crystal; space group; theory; optical dielectric constant
MgZnTe2; P3, no. 143; ML-r2SCAN and r2SCAN+rVV10; 6.16